The numbers that follow are not calculations or measurements: all are machine-learned estimates of what the specified method would give. Some random noise has been added.

The entry for the N monovacancy as a nearest neighbour of Na on the N sublattice in orthorhombic Si2N2O records the ML-HSE06 association energy (energy released on pairing, with all species neutral) as 0.88 eV.
The ML-HSE06 result for the binding energy (separated minus paired, all defects neutral) of substitutional Ni on the N site next to the O vacancy in Si2N2O (Cmc21) is about 2.27 eV.
Within ML-HSE06, the pair dissociation energy (energy needed to split the neutral pair into isolated neutral defects) for the Ru interstitial in the first coordination shell of Cl at a site normally held by As in In0.5Ga0.5As, with In and Ga in alternate (001) planes (the real alloy is mostly random) comes to about 0.7 eV.
For the first-neighbour pair formed by the S_i defect and an interstitial Ni atom in GaSb (remark: all defects neutral), the defect-defect binding energy at the ML-HSE06 level of theory is 1.0 eV.
The pairing energy (isolated neutral defects minus neutral pair, positive if bound) for one Sc atom in place of a host Hf atom directly beside Sr substituting for Si in HfSiO4, according to ML-HSE06, is 1.7 eV.
ML-HSE06 | an extra Au atom between lattice sites and the Li interstitial side by side in TiO2 (I41/amd) | pair binding energy (energy of the isolated neutral defects minus that of the neutral pair) | 1.4 eV
